Estimated by a model fitted to DFT

At the ML-estimated HSE level, substitutional Ca on the Al site neighboring substitutional Re on the Al site in α-aluminum(III) oxide shows a pairing energy for Ca_Al′ + Re_Al× → (Ca_Al–Re_Al)′ (positive if bound) of 0.2 eV.

At the ML-HSE level, the H interstitial neighboring the Mn interstitial in zinc-blende SiGe (F4̄3m, cubic) (an ordered alloy) shows a pairing energy for neutral defects (positive if bound) of 1.86 eV.

According to ML-predicted HSE, substitutional B on the In site neighboring a P vacancy in indium monophosphide has a pairing energy for B_In× + V_P′ → (B_In–V_P)′ (positive if bound) of -0.11 eV.

According to ML-estimated HSE, P on Si's site next to interstitial Cu in diamond cubic Si (Fd-3m) has a pairing energy for n-type limit, EF = Ec (positive if bound) of 0.45 eV.

According to ML-estimated HSE, a Ga vacancy neighboring a Ga vacancy in gallium mononitride has a pairing energy for V_Ga′ + V_Ga× → (V_Ga–V_Ga)′ (positive if bound) of 1.04 eV.

At the ML-predicted HSE level, a Ti substitutional neighboring the H interstitial in germanium shows a pairing energy for Ti_Ge× + Hᵢ• → (Ti_Ge–Hᵢ)• (positive if bound) of 0.34 eV.

At the surrogate HSE level, substitutional N on the As site neighboring substitutional Se on the As site in aluminium arsenide shows a pairing energy for N_As× + Se_As• → (N_As–Se_As)• (positive if bound) of 0.04 eV.

According to estimated HSE, substitutional Nb on the Sc site neighboring substitutional Nb on the Sc site in cubic scandium sesquioxide (Ia3̄, cubic) has a pairing energy for Nb_Sc•• + Nb_Sc•• → (Nb_Sc–Nb_Sc)•••• (positive if bound) of -0.72 eV.

At the ML-estimated HSE level, substitutional Sc on the Ga site neighboring a Ga vacancy in indium gallium zinc oxide (P2/m, monoclinic) (an ordered alloy) shows a pairing energy for Sc_Ga× + V_Ga× → (Sc_Ga–V_Ga)× (positive if bound) of 0.22 eV.

According to surrogate HSE, substitutional Br on the P site neighboring a Ga vacancy in gallium monophosphide has a pairing energy for neutral defects (positive if bound) of 4.36 eV.

At the ML-estimated HSE level, substitutional Ta on the Hf site neighboring the vanadium interstitial in monoclinic hafnium(IV) oxide shows a pairing energy for n-type limit, EF = Ec (positive if bound) of 0.37 eV.

At the ML-HSE level, substitutional Cd on the Ca site neighboring substitutional Sc on the Ca site in calcium difluoride (Fm3̄m, cubic) shows a pairing energy for Cd_Ca′ + Sc_Ca× → (Cd_Ca–Sc_Ca)′ (positive if bound) of 1.16 eV.

According to surrogate HSE, substitutional Sn on the In site neighboring the N interstitial in CuAu-I ordered InGaAs₂ (an ordered alloy) has a pairing energy for Sn_In• + Nᵢ× → (Sn_In–Nᵢ)• (positive if bound) of 0.19 eV.

According to ML-HSE, substitutional Hf on the Ga site neighboring the Li interstitial in beta-gallium sesquioxide has a pairing energy for Hf_Ga• + Liᵢ• → (Hf_Ga–Liᵢ)•• (positive if bound) of -0.39 eV.

According to estimated HSE, substitutional Ca on the Si site neighboring substitutional N on the C site in 3C-carborundum has a pairing energy for Ca_Si′′ + N_C• → (Ca_Si–N_C)′ (positive if bound) of 2.2 eV.

At the ML-estimated HSE level, substitutional Cd on the Si site neighboring substitutional Mg on the Si site in zircon-type ZrSiO₄ shows a pairing energy for neutral defects (positive if bound) of 1.23 eV.

At the surrogate HSE level, substitutional Ga on the B site neighboring substitutional Sc on the B site in h-boron nitride (P6₃/mmc, hexagonal) shows a pairing energy for n-type limit, EF = Ec (positive if bound) of 0.36 eV.

At the ML-HSE level, Ca on Cd's site next to Mg on Cd's site in zinc-blende CdTe (F-43m) shows a pairing energy for neutral defects (positive if bound) of 0.04 eV.

According to ML-predicted HSE, substitutional Sb on the Zr site neighboring the Cr interstitial in m-zirconium(IV) oxide has a pairing energy for n-type limit, EF = Ec (positive if bound) of 0.23 eV.

According to ML-HSE, substitutional Ge on the Ti site neighboring substitutional Sn on the Sr site in tetragonal strontium titanium trioxide (I4/mcm, tetragonal) has a pairing energy for Ge_Ti× + Sn_Sr•• → (Ge_Ti–Sn_Sr)•• (positive if bound) of 0 eV.

At the ML-predicted HSE level, a La vacancy neighboring a La vacancy in rhombohedral lanthanum aluminium oxide (R3̄c, rhombohedral) shows a pairing energy for neutral defects (positive if bound) of 1.4 eV.

At the estimated HSE level, substitutional Mo on the In site neighboring the C interstitial in c-diindium trioxide shows a pairing energy for EF = Ev + Eg/2 (positive if bound) of -2.12 eV.

At the surrogate HSE level, a Mo vacancy neighboring the N interstitial in molybdenite (moly disulfide) (P6₃/mmc, hexagonal) shows a pairing energy for V_Mo′ + Nᵢ• → (V_Mo–Nᵢ)× (positive if bound) of 2.07 eV.

At the estimated HSE level, the C interstitial neighboring the Cu interstitial in quartz (silicon(IV) oxide) (P3₂21, trigonal) shows a pairing energy for Cᵢ′′ + Cuᵢ′ → (Cᵢ–Cuᵢ)′′′ (positive if bound) of 0.23 eV.